These calculated values have been blurred a little, so none is exact

At the approximate r2SCAN level, the In_Rh-V_Rh pair in fcc Rh shows a migration barrier (in all three dimensions) of 1.37 eV.
According to approximate r2SCAN, substitutional Hf on the In sublattice diffusing with a In vacancy in charge state -2 in In2O3 (bixbyite) has a migration barrier (in all three dimensions) of 2.92 eV.
At the approximate r2SCAN level, the Be_Zn–V_Zn complex [-2] in zinc-blende ZnS shows a migration barrier (in all three dimensions) of 2.09 eV.
According to approximate HSE06, interstitially diffusing Br carrying total charge -1 in Ga2O3 (C2/m) (β-phase) (remark: In r2SCAN a form with the displaced host atom further from the guest, or the host further rearranged, lies up to 0.2 eV below the lowest compact form) has a rate-limiting migration barrier (along [0 1 0]) of 1.03 eV.
At the approximate r2SCAN level, F atom at an interstitial site in the +1 charge state in BAs (F-43m) (zinc-blende) (remark: At the lowest form or the saddle a carrier is only weakly bound, and spreads over much of the supercell; The program warned of excitonic_instability at the lowest form or on the highest hop, so an electronic state may not be the lowest) shows a rate-limiting migration barrier (in all three dimensions) of 1.44 eV.
According to approximate r2SCAN, Mg_int(+2) in C (diamond-cubic) has an energy barrier for diffusion (excluding formation) (in all three dimensions) of 2.2 eV.
At the approximate r2SCAN level, In migration by the interstitial mechanism in Al2O3 (R-3c) (corundum, charge +1) shows an energy barrier for diffusion (excluding formation) (along [0 0 1]) of 1.34 eV.
At the approximate r2SCAN level, the -3 state of Al on the Sc site paired with a Sc vacancy in Sc2O3 (bixbyite) shows a long-range migration barrier (in all three dimensions) of 1.91 eV.
According to approximate r2SCAN, Ge in interstitial configuration carrying total charge +4 in TiO2 (rutile) (remark: The test that the top is a first-order saddle didn't settle) has a migration enthalpy (along [0 0 1]) of 0.31 eV.
According to approximate r2SCAN, Ge_Zr + V_Zr complex in ZrN (Fm-3m) (rock-salt) has a migration energy (in all three dimensions) of 3.12 eV.
At the approximate HSE06 level, the Cl_O–V_O complex in charge state +3 in ZrO2 (P21/c) (monoclinic) shows a migration energy (within the (1 0 0) plane) of 1.79 eV.
At the approximate r2SCAN level, Hf interstitial [+1] in ZnTe (zinc-blende, unpaired electrons: 3) (remark: The search reached its limit of time before it had tried every likely hop, so a lower path is likelier than usual; If the spin changes on the way, to 1 unpaired electrons, the barrier in r2SCAN could be as low as 0.99 eV) shows a migration barrier (in all three dimensions) of 1.14 eV.